Estimated by a model fitted to DFT

Q: What does ML-r²SCAN+rVV10 give for I4/mmm NbPd3(112) on a P2_1/c MoO2(10-1) substrate?
A: The work of interfacial separation is 2.45 J m-2.

Q: What does ML-r²SCAN+rVV10 give for Fm-3m LiCl(100) on Fd-3m CoCr2O4(100)?
A: The work of interfacial separation is 1.1 J m-2.

Q: What does ML-r²SCAN+rVV10 give for P4_2/mnm MnF2(100) on a P4_2/mnm MgTa2O6(101) substrate?
A: The work of interfacial separation is 1.26 J m-2.

Q: What does ML-r²SCAN+rVV10 give for P-3m1 MgBe2N2(0001) on a P4_2/ncm AuI(001) substrate?
A: The work of interfacial separation is 0.25 J m-2.

Task: estimate the ML-r²SCAN+rVV10 result for Im-3m Cr(111) on a R-3 MgPSe3(0001) substrate (remark: this method failed a lab check: work of separation).
Answer: work of interfacial separation 2.33 J m-2

Task: estimate the ML-r²SCAN+rVV10 result for P6/mmm LaGa2(10-11) on a P-3m1 PtTe2(0001) substrate.
Answer: work of interfacial separation 1.05 J m-2

Q: What does ML-r²SCAN+rVV10 give for Pm-3n Nb3Sn(110) on P63/mmc Ta2AlC(0001)?
A: The work of interfacial separation is 4.64 J m-2.

Q: What does ML-r²SCAN+rVV10 give for Fm-3m HfO2(110) on a Pm-3m CsPbF3(110) substrate?
A: The work of interfacial separation is 1.07 J m-2.

Task: estimate the ML-r²SCAN+rVV10 result for Fd-3m YNi2(100) on Fm-3m InTe(100).
Answer: work of interfacial separation 2.15 J m-2

Task: estimate the ML-r²SCAN+rVV10 result for P63mc ZnS(10-10) [4H polytype] on Cmc21 SrBi2Ta2O9(110).
Answer: work of interfacial separation 0.85 J m-2

Task: estimate the ML-r²SCAN+rVV10 result for P4_32_12 ZnP2(001) on a Pna2_1 MgSiN2(010) substrate.
Answer: work of interfacial separation 1.13 J m-2

Q: What does ML-r²SCAN+rVV10 give for Pm-3m ScAl3(111) on Pm-3m HfIr3(110)?
A: The work of interfacial separation is 4.98 J m-2.

Task: estimate the ML-r²SCAN+rVV10 result for R-3m TlBiS2(10-14) on a Fm-3m K2S(110) substrate.
Answer: work of interfacial separation 0.67 J m-2

Q: What does ML-r²SCAN+rVV10 give for Immm Nb3B4(101) on P63/mmc NiAs(10-10)?
A: The work of interfacial separation is 2.82 J m-2.

Q: What does ML-r²SCAN+rVV10 give for P-62m Pd2Si(11-21) on a Fm-3m InTe(110) substrate?
A: The work of interfacial separation is 1.27 J m-2.

Task: estimate the ML-r²SCAN+rVV10 result for Cmcm YGe(111) on Pm-3m ScAl3(110).
Answer: work of interfacial separation 1.85 J m-2